Si2H25C14N15 (Cmcm) was studied in ML-DFT-r2SCAN, where its κL (avg., isotopically pure, 300 K, r2SCAN-BTE) equals 1.84 W/mK. Within ML-r2SCAN+rVV10, cubic TiAuSn (F-43m, #216) is found to have a κL (avg., isotopically pure, 300 K, r2SCAN-BTE) of 7.9 W/mK. CsPd2O3 (R-3m) (at 300 K) was studied in ML-DFT-r2SCAN, where its isotopically pure lattice thermal conductivity equals 6.5 W/mK. Within ML-r2SCAN+rVV10, tetragonal Zr2Ni2AlSb (I-42d, #122) (300 K) is found to have an isotopically pure lattice thermal conductivity of 13.1 W/mK. rhombohedral LuB6O9(OH)3 (R3c, #161) (300 K) was studied in ML-DFT-r2SCAN, where its isotopically pure lattice thermal conductivity equals 3.5 W/mK. Within ML-r2SCAN+rVV10, TiAsPSe6 (P63) (at 300 K) is found to have an isotopically pure lattice thermal conductivity of 1.26 W/mK. Within ML-r2SCAN+rVV10, tetragonal MgAl2Se4 (P-42m, #111) (300 K) is found to have an isotopically pure lattice thermal conductivity of 12.5 W/mK. Within ML-DFT-r2SCAN, orthorhombic Cu2MgGeSe2S2 (Fmm2, #42) (300 K) is found to have an isotopically pure lattice thermal conductivity of 5.4 W/mK. Within ML-r2SCAN+U, rhombohedral CrNiIrF8 (R-3, #148) (300 K) is found to have an isotopically pure lattice thermal conductivity of 12.1 W/mK. monoclinic Ga2Al2SiO8 (C2/m, #12) (300 K) was studied in ML-r2SCAN+U, where its isotopically pure lattice thermal conductivity equals 21.8 W/mK. Within ML-DFT-r2SCAN, orthorhombic TlPd2F5 (Imma, #74) (300 K) is found to have an isotopically pure lattice thermal conductivity of 0.91 W/mK. NdCrSe3 (Pnma) was studied in ML-r2SCAN+rVV10, where its κL (avg., isotopically pure, 300 K, r2SCAN-BTE) equals 3.7 W/mK. trigonal ScBTeO6 (P-31c, #163) (300 K) was studied in ML-DFT-r2SCAN, where its isotopically pure lattice thermal conductivity equals 14.5 W/mK. hexagonal Fe2MoO6 (P6_3/mmc, #194) (300 K) was studied in ML-DFT-r2SCAN, where its isotopically pure lattice thermal conductivity equals 4.9 W/mK. Within ML-DFT-r2SCAN, orthorhombic RbLiMg2Pb3O10 (Ccc2, #37) is found to have a κL (avg., isotopically pure, 300 K, r2SCAN-BTE) of 2.63 W/mK. Within ML-DFT-r2SCAN, tetragonal Ge2HfO6 (P4_2/mnm, #136) is found to have a κL (avg., isotopically pure, 300 K, r2SCAN-BTE) of 11.6 W/mK.